Predictions of a model fitted to DFT for real and hypothetical materials (not first-principles results).

| Crystal | Space group | Theory | Vibrational free energy F_vib at T = 600 K [meV atom⁻¹] |
|---|---|---|---|
| Na2Al2O5 | C222 | ML-r²SCAN | -32 |
| lanthanum beryllium carbide LaBe2C2 | #127 | ML-r²SCAN | -3 |